| Compound | Symmetry | System | Method | Remark | Charge-state transition level (0/−) under the CBM [eV] |
|---|---|---|---|---|---|
| La3YO6 | R-3, no. 148 | Y-site Mg (Mg(Y)) | ML-HSE06 | further charges may be stable | 4.38 |
| ZnS | F-43m, no. 216 | Zn-site Cr (Cr(Zn)) | ML-HSE06 | further charges may be stable | 0.68 |
| BeSiAs2 | I-42d, no. 122 | Be-site Cu (Cu(Be)) | ML-r²SCAN with HSE06 band edges | further charges may be stable | 1.38 |
| HgCd7Te8 | F-43m | As on Te's site | ML-r²SCAN+rVV10 with HSE06 band edges | further charges may be stable | 1.15 |
| InSe | P6_3/mmc, no. 194 | Se-site Sb (Sb(Se)) | ML-DD-RSH-CAM | further charges may be stable | 1.00 |
| In2Se3 | Cc, no. 9 | In-site Mg (Mg(In)) | ML-r²SCAN+rVV10 with HSE06 band edges | further charges may be stable | 1.26 |
| TaON | P2_1/c, no. 14 | Ta-site Nb (Nb(Ta)) | ML-HSE06 | further charges may be stable | 0.39 |
| AlB15As8P8 | C2, no. 5 | Al-site vanadium | ML-HSE06 | further charges may be stable | 0.37 |